Estimates for ideal, clean interfaces

Crystal	Theory	Remark	Result
SnO<sub>2</sub>(110) (P4<sub>2</sub>/mnm) on an InSb(110) (F-43m) substrate	ML-predicted r2SCAN+rVV10	-	separation work 1.08 J m-2
CaCl<sub>2</sub>(100) (Pnnm) on a CuAlTe<sub>2</sub>(001) (I-42d) substrate	ML-predicted r2SCAN+rVV10	-	separation work 0.13 J m-2
ZnO<sub>2</sub>H<sub>2</sub>(001) (P2<sub>1</sub>2<sub>1</sub>2<sub>1</sub>) on a ZnO(10-10) (P6<sub>3</sub>mc) substrate	ML-predicted r2SCAN+rVV10	-	separation work 1.48 J m-2
R-3m MoB2(10-14) on P6/mmm TiB2(0001)	ML-predicted r2SCAN+rVV10	-	separation work 5.53 J m-2
Ba<sub>4</sub>As<sub>2</sub>O(001) (I4/mmm) on an AlN(10-10) (P6<sub>3</sub>mc) substrate	ML-predicted r2SCAN+rVV10	-	separation work 1.6 J m-2
Pmc2₁ AlGaN₂(010) [wurtzite (10-10)] on Fm3̄m Rb₂PtCl₆(100)	ML-predicted r2SCAN+rVV10	-	separation work 0.37 J m-2
CuPd(110) on a LiF(001) (rock salt type) substrate	ML-predicted r2SCAN+rVV10	this method failed a lab check: a work of adhesion's change between two substrates	ideal work of separation (W<sub>sep</sub>) 0.44 J m-2
Cu(110) (Fm-3m) on a Mo<sub>2</sub>C(010) (Pbcn) substrate	ML-predicted r2SCAN+rVV10	-	separation work 3.55 J m-2
Pr(0001) (P6<sub>3</sub>/mmc) on an YScO<sub>3</sub>(001) (Pnma) substrate	ML-predicted r2SCAN+rVV10	this method failed a lab check: work of separation	separation work 1.44 J m-2
Ti<sub>3</sub>InN(111) (Pm-3m) on a MgCu<sub>2</sub>(111) (Fd-3m) substrate	ML-predicted r2SCAN+rVV10	-	separation work 3.56 J m-2
R-3m Ti8C5(01-12) on Pm-3m BaZrO3(100)	ML-predicted r2SCAN+rVV10	this method failed a lab check: work of separation	separation work 2.98 J m-2
TiIr<sub>3</sub>(100) (Pm-3m) on a LuMg(110) (Pm-3m) substrate	ML-predicted r2SCAN+rVV10	-	separation work 4.75 J m-2
Fm-3m Ni(111) on P21/m PbTi3O7(001)	ML-predicted r2SCAN+rVV10	this method failed a lab check: work of separation	separation work 1.61 J m-2
P63/mmc Al5C3N(0001) on Fm-3m ThO2(111)	ML-predicted r2SCAN+rVV10	-	separation work 0.77 J m-2
Cmcm HfGe2(010) on Pnma BaCu2S2(100)	ML-predicted r2SCAN+rVV10	this method failed a lab check: work of separation	separation work 2.01 J m-2
B<sub>2</sub>O<sub>3</sub>(01-11) (P3<sub>1</sub>21) on a SrZrO<sub>3</sub>(110) (Pm-3m) substrate	ML-predicted r2SCAN+rVV10	-	separation work 1.19 J m-2
CoAl(110) on a MgTiO<sub>3</sub>(0001) (ilmenite type) substrate	ML-predicted r2SCAN+rVV10	this method failed a lab check: a work of adhesion's change between two substrates	ideal work of separation (W<sub>sep</sub>) 0.76 J m-2
Cr<sub>3</sub>C<sub>2</sub>(001) (Pnma) on a LiI(100) (Fm-3m) substrate	ML-predicted r2SCAN+rVV10	this method failed a lab check: work of separation	separation work 0.66 J m-2
NiGe(001) (Pnma) on a SrMg<sub>2</sub>Bi<sub>2</sub>(10-11) (P-3m1) substrate	ML-predicted r2SCAN+rVV10	this method failed a lab check: work of separation	separation work 0.96 J m-2
LaMg<sub>3</sub>(110) (Fm-3m) on a BN(110) (F-43m) substrate	ML-predicted r2SCAN+rVV10	this method failed a lab check: work of separation	separation work 1.29 J m-2
NbRu(101) (P4/mmm) on a Mo<sub>2</sub>N(101) (I4<sub>1</sub>/amd) substrate	ML-predicted r2SCAN+rVV10	-	separation work 5.19 J m-2
RbI(100) (Fm-3m) on a ScTaO<sub>4</sub>(110) (P2/c) substrate	ML-predicted r2SCAN+rVV10	-	separation work 0.34 J m-2
Ti(0001) (P6<sub>3</sub>/mmc) on a Ru<sub>2</sub>Si(001) (Pnma) substrate	ML-predicted r2SCAN+rVV10	-	separation work 5.5 J m-2
NbAs<sub>2</sub>(001) (C2/m) on a NdPt<sub>2</sub>(111) (Fd-3m) substrate	ML-predicted r2SCAN+rVV10	-	separation work 3.55 J m-2
PdTe(10-10) (P6<sub>3</sub>/mmc) on an In(110) (I4/mmm) substrate	ML-predicted r2SCAN+rVV10	-	separation work 1.16 J m-2
P4/mbm Hf3Si2(100) on Im-3m Li(111)	ML-predicted r2SCAN+rVV10	-	separation work 2.1 J m-2
Sr<sub>2</sub>TiO<sub>4</sub>(001) (I4/mmm) on an InN(10-10) (P6<sub>3</sub>mc) substrate	ML-predicted r2SCAN+rVV10	-	separation work 1.09 J m-2
Ag(001) on a Sc<sub>2</sub>Si<sub>2</sub>O<sub>7</sub>(110) (thortveitite type) substrate	ML-predicted r2SCAN+rVV10	this method failed a lab check: a work of adhesion's change between two substrates	ideal work of separation (W<sub>sep</sub>) 0.58 J m-2
NbRh<sub>3</sub>(100) (Pm-3m) on a Ba<sub>3</sub>As<sub>2</sub>O<sub>8</sub>(01-12) (R-3m) substrate	ML-predicted r2SCAN+rVV10	this method failed a lab check: work of separation	separation work 1.09 J m-2
F-43m ScNiSb(100) on Fdd2 Ba3P4(110)	ML-predicted r2SCAN+rVV10	-	separation work 1.34 J m-2
Fm-3m K2S(111) on Fm-3m K2O(111)	ML-predicted r2SCAN+rVV10	-	separation work 0.3 J m-2
Zr<sub>2</sub>Si(001) (I4/mcm) on a Mn<sub>2</sub>Au(001) (I4/mmm) substrate	ML-predicted r2SCAN+rVV10	-	separation work 3.43 J m-2